Machine-learning estimates, not calculations

## film of Zr₂Se(010) [Pnnm] on PdHg(110) [P4/mmm]
ML-estimated r2SCAN+rVV10 results
work of separation: 2.53 J/m²

## film of VFeSb(110) [F-43m] on Sb₂Se₃(101) [Pnma]
ML-estimated r2SCAN+rVV10 results
work of separation: 1.85 J/m²

## film of Co(110) [Fm-3m] on SrHfO₃(001) [Pnma]
ML-estimated r2SCAN+rVV10 results
remark: this method failed a lab check: work of separation
work of separation: 1.46 J/m²

## film of Co₂MnSn(111) [Fm-3m] on Ra(100) [Im-3m]
ML-estimated r2SCAN+rVV10 results
work of separation: 1.87 J/m²

## R-3c LaCuO3(01-12) on Fm-3m ZrB12(100)
ML-estimated r2SCAN+rVV10 results
work of separation: 5.19 J/m²

## film of MnSb(10-10) [P6₃/mmc] on Nb₂Se(001) [C2/m]
ML-estimated r2SCAN+rVV10 results
work of separation: 0.99 J/m²

## Ni(001) on IrSi(011) (MnP structure)
ML-estimated r2SCAN+rVV10 results
remark: this method has passed no lab check, and failed one on pairs that react
work of separation: 3.76 J/m²

## film of Zr(10-11) [P6₃/mmc] on ThP(100) [Fm-3m]
ML-estimated r2SCAN+rVV10 results
work of separation: 2.44 J/m²

## film of Ce(111) on LaInO₃(010) (orthorhombic perovskite structure)
ML-estimated r2SCAN+rVV10 results
remark: this method failed a lab check: a work of adhesion's change between two substrates
work of separation: 3.84 J/m²

## film of YbSi₂(10-11) [P6/mmm] on Mn₂Au(103) [I4/mmm]
ML-estimated r2SCAN+rVV10 results
work of separation: 2.23 J/m²

## film of BaSrTi₂O₆(110) [I4mm] [perovskite (100)] on SiGe(110) [F-43m]
ML-estimated r2SCAN+rVV10 results
work of separation: 1.39 J/m²

## film of BaSnF₆(01-12) [R-3] on ZrO₂(110) [Fm-3m]
ML-estimated r2SCAN+rVV10 results
work of separation: 1.65 J/m²

## I-42d AgAlS2(101) on Amm2 BaTiO3(010)
ML-estimated r2SCAN+rVV10 results
work of separation: 1.04 J/m²

## film of LaMg₃(100) [Fm-3m] on Nb(110) [Im-3m]
ML-estimated r2SCAN+rVV10 results
work of separation: 2.27 J/m²

## film of Ta₂Se(001) [P4/nmm] on K₂PtS₂(001) [Immm]
ML-estimated r2SCAN+rVV10 results
remark: this method failed a lab check: work of separation
work of separation: 0.3 J/m²

## film of SnO₂(110) [P4₂/mnm] on YNiBi(110) [F-43m]
ML-estimated r2SCAN+rVV10 results
work of separation: 1.71 J/m²